Estimates for ideal, clean interfaces

I-4 InPS4(100) on P21/c Ca3WO6(001)
functional: estimated r²SCAN+rVV10
W_sep: 0.44 J/m²

BaF2(110) (Fm-3m) with a ZrS(001) (P4/nmm) overlayer
functional: estimated r²SCAN+rVV10
remark: this method failed a lab check: work of separation
W_sep: 0.55 J/m²

GaP(111)A (F-43m) with a Zr5Ge3(0001) (P63/mcm) overlayer
functional: estimated r²SCAN+rVV10
remark: this method failed a lab check: work of separation
W_sep: 2.82 J/m²

K2PdCl6(111) (Fm-3m) with a SrZn2P2(0001) (P-3m1) overlayer
functional: estimated r²SCAN+rVV10
W_sep: 0.77 J/m²